# Machine-learning estimates for known or invented materials

We ran ML-DFT (r2SCAN) on NiPt2Sn4 in R-3m and found that its lowest plasma frequency ωp is 4.20 eV. We ran ML-DFT (r2SCAN) on Pd2Cu5Au2 in C2/m and found that its lowest plasma frequency ωp is 6.11 eV. When Rh3Ir2Pt3 in Immm is calculated with ML-DFT (r2SCAN), the lowest plasma frequency ωp is 6.67 eV. We ran ML-DFT (r2SCAN) on La4RuPd2 in C2/m and found that its lowest plasma frequency ωp is 2.61 eV. We ran ML-DFT (r2SCAN) on ErRh3Au2 in P6/mmm and found that its lowest plasma frequency ωp is 3.71 eV. We ran ML-DFT (r2SCAN) on LaRh2Al in Pnma and found that its lowest plasma frequency ωp is 2.39 eV. When SmMgCo in Cmcm is calculated with ML-DFT (r2SCAN), the lowest plasma frequency ωp is 2.17 eV. We ran ML-r2SCAN+U on BiCuNiSe4 in Imma and found that its lowest plasma frequency ωp is 1.69 eV. When ScLaSn3 in Pbcm is calculated with ML-DFT (r2SCAN), the lowest plasma frequency ωp is 1.93 eV. When NbWNPt in R-3m is calculated with ML-DFT (r2SCAN), the lowest plasma frequency ωp is 3.20 eV. We ran ML-DFT (r2SCAN) on Y2Sc3SnPtN2 in R3 and found that its lowest plasma frequency ωp is 1.39 eV. When BaTa3Mg4 in Fmmm is calculated with ML-r2SCAN+rVV10, the lowest plasma frequency ωp is 1.88 eV. We ran ML-DFT (r2SCAN) on SrAuIr2Ga4 in R-3m and found that its lowest plasma frequency ωp is 2.26 eV. We ran ML-DFT (r2SCAN) on YMgAg in C2/m and found that its lowest plasma frequency ωp is 3.32 eV. When Ca2GeAsP in P2_1/m is calculated with ML-r2SCAN+rVV10, the lowest plasma frequency ωp is 0.81 eV. We ran ML-DFT (r2SCAN) on InTaN in P-3 and found that its lowest plasma frequency ωp is 2.40 eV.